Output of a DFT surrogate for known or invented materials (not simulated directly):

* LaScNi4Se8 (R-3m): ML-r²SCAN bulk modulus 69 GPa
* Sr2CaZn13Ag17 (I4/mmm): ML-r²SCAN bulk modulus 81 GPa